These calculated values have been blurred a little, so none is exact

The aluminum–fluorine complex (Al_Si–F_O) in hafnium(IV) silicate (space group I41/amd) was studied in approximate HSE06 (remark: Al_Si–F_O(-2) has rearranged away from the named sites; the host may rearrange around Al_Si–F_O(-2); the host may rearrange around F_O(-1)), where its binding energy (positive if they attract) (Fermi level at the conduction band's bottom) equals -1.14 eV.

Interstitial chlorine (Cl_i) diffusion in indium monophosphide (charge state -1) was studied in approximate r2SCAN, where its migration barrier (in all three dimensions) equals 0.97 eV.

Within approximate HSE06, the silicon–hydrogen complex (Si_Ge–H_i) in germanium is found to have a binding energy (positive if they attract) (Si_Ge(0) + H_i(+1) → Si_Ge–H_i(+1)) of 0.03 eV.

Within approximate HSE06, the hafnium–yttrium complex (Hf_Al–Y_Al) in α-aluminum(III) oxide (remark: some electrons of Hf_Al–Y_Al(-2) may be the host's own) is found to have a transition level below conduction band (-1/-2) of 1.21 eV.

Within approximate HSE06, the fluorine–vacancy complex (F_O–V_Ge) in quartz-type germanium(IV) oxide (remark: F_O–v_Ge(-3) may not be converged; F_O–v_Ge can rearrange into a lower defect; v_Ge can rearrange into a lower defect) is found to have a binding energy (positive if they attract) (F_O(-1) + v_Ge(-2) → F_O–v_Ge(-3)) of 3.57 eV.

The hydrogen–oxygen complex (H_i–O_i) in elemental silicon was studied in approximate HSE06, where its binding energy (positive if they attract) (H_i(-1) + O_i(0) → H_i–O_i(-1)) equals 1.13 eV.

Within approximate HSE06, C on N's site next to Si on Ga's site in wurtzite GaN (space group P63mc) is found to have a binding energy (positive if they attract) (C_N(0) + Si_Ga(+1) → C_N–Si_Ga(+1)) of 0.69 eV.

The sodium–hydrogen complex (Na_Cu–H_i) in cuprite red copper oxide was studied in approximate HSE06, where its binding energy (positive if they attract) (between neutral defects) equals -0.46 eV.

Within approximate HSE06, the vacancy–hydrogen complex (V_Ge–H_i) in zinc-blende Si0.5Ge0.5 (space group F-43m) (alloy with ordered site occupancy) (remark: v_Ge–H_i(+1) can rearrange into a lower defect; v_Ge–H_i(0) can rearrange into a lower defect; at or just beyond a band edge in HSE06) is found to have a transition level above valence band (+1/0) of 0.2 eV.

The arsenic–zinc complex (As_Ga–Zn_Ga) in gallium monoarsenide was studied in approximate HSE06, where its transition level above valence band (+1/0) equals 0.73 eV.

Within approximate HSE06, F on O's site next to a vacancy of O in α-quartz SiO2 (space group P3221) (remark: the host may rearrange around F_O(0)) is found to have a binding energy (positive if they attract) (F_O(0) + v_O(0) → F_O–v_O(0)) of 0.67 eV.

The chlorine–nitrogen complex (Cl_C–N_i) in 4H-carborundum was studied in approximate HSE06 (remark: N_i can rearrange into a lower defect), where its binding energy (positive if they attract) (Cl_C(+1) + N_i(-1) → Cl_C–N_i(0)) equals 3.19 eV.

The gallium–vacancy complex (Ga_Mg–V_O) in magnesium monoxide was studied in approximate HSE06, where its binding energy (positive if they attract) (Ga_Mg(+1) + v_O(+1) → Ga_Mg–v_O(+2)) equals -0.5 eV.

Within approximate HSE06, the scandium–scandium complex (Sc_Zr–Sc_Zr) in monoclinic zirconium(IV) oxide is found to have a binding energy (positive if they attract) (Sc_Zr(0) + Sc_Zr(0) → Sc_Zr–Sc_Zr(0)) of 0.89 eV.

The niobium–hydrogen complex (Nb_Hf–H_i) in monoclinic hafnium(IV) oxide (space group P21/c) was studied in approximate HSE06, where its binding energy (positive if they attract) (Nb_Hf(0) + H_i(-1) → Nb_Hf–H_i(-1)) equals 0.36 eV.

Within approximate HSE06, Zn on Ga's site next to interstitial Ga in beta-Ga2O3 (space group C2/m) is found to have a binding energy (positive if they attract) (between neutral defects) of 3.83 eV.

Interstitial tantalum (Ta_i) diffusion in aluminium nitride (charge state +2, unpaired electrons: 1) was studied in approximate HSE06, where its migration barrier (within the (0 0 1) plane) equals 1.66 eV.

The yttrium–vacancy complex (Y_La–V_O) in hexagonal lanthanum sesquioxide (space group P-3m1) was studied in approximate HSE06, where its transition level above valence band (+2/+1) equals 3.76 eV.

Within approximate HSE06, the antimony–tantalum complex (Sb_Sn–Ta_Sn) in rutile tin(IV) oxide is found to have a binding energy (positive if they attract) (Sb_Sn(+1) + Ta_Sn(+1) → Sb_Sn–Ta_Sn(+2)) of -0.09 eV.

The tin–oxygen complex (Sn_In–O_i) in c-diindium trioxide was studied in approximate HSE06, where its binding energy (positive if they attract) (between neutral defects) equals -0.71 eV.

Within approximate HSE06, interstitial tantalum (Ta_i) diffusion in orthorhombic yttrium(III) fluoride (space group Pnma) (charge state +5) (remark: The lowest form's or the saddle's largest moves, in the smaller cell and then in HSE06, add up to over 0.8 Å, so HSE06's value is less sure) is found to have a migration barrier (along [0 1 0]) of 2 eV.

The gallium–yttrium complex (Ga_Hf–Y_Hf) in ordered Hf0.5Zr0.5O2 (space group Pc) (alloy with ordered site occupancy) was studied in approximate HSE06, where its transition level above valence band (-1/-2) equals 1.04 eV.

Within approximate HSE06, a calcium divacancy (V_Ca–V_Ca) in α-calcium difluoride (remark: the host may rearrange around v_Ca–v_Ca(0); the host may rearrange around v_Ca(0)) is found to have a binding energy (positive if they attract) (v_Ca(0) + v_Ca(0) → v_Ca–v_Ca(0)) of 1.19 eV.

The nitrogen–nitrogen complex (N_S–N_S) in 2H-tungsten(IV) sulfide was studied in approximate HSE06 (remark: N_S–N_S(-1) has its parts in two layers), where its transition level below conduction band (0/-1) equals 1.14 eV.

Within approximate HSE06, the carbon–niobium complex (C_S–Nb_Mo) in 2H-moly disulfide is found to have a transition level above valence band (-1/-2) of 1.27 eV.

The aluminum–fluorine complex (Al_Ti–F_O) in rutile (titanium(IV) oxide) was studied in approximate HSE06 (remark: sensitive to the host's soft mode), where its binding energy (positive if they attract) (Al_Ti(-1) + F_O(0) → Al_Ti–F_O(-1)) equals 0.2 eV.

Within approximate HSE06, Si on Ga's site next to a vacancy of Ga in CuAu-I ordered InGaAs2 (space group P-4m2) (an ordered alloy) (remark: Si_Ga–v_Ga can rearrange into a lower defect; v_Ga can rearrange into a lower defect) is found to have a binding energy (positive if they attract) (Fermi level at mid-gap) of 0.89 eV.

The hafnium–oxygen complex (Hf_Si–O_N) in β-trisilicon tetranitride was studied in approximate HSE06, where its binding energy (positive if they attract) (Hf_Si(0) + O_N(+1) → Hf_Si–O_N(+1)) equals 0.63 eV.

Within approximate HSE06, the nitrogen–hydrogen complex (N_C–H_i) in carbon (space group Fd-3m) is found to have a binding energy (positive if they attract) (between neutral defects) of 4.43 eV.

Within approximate r2SCAN, Ti migration by the vacancy mechanism in BAs (space group F-43m) (zinc-blende, on B's site, paired with a vacancy of B, charge -2) (remark: In r2SCAN, at the lowest form, the triplet lies only +0.22 eV from the closed shell before it relaxes, and it has a path only in the smaller cell) is found to have a migration barrier (in all three dimensions) of 3.21 eV.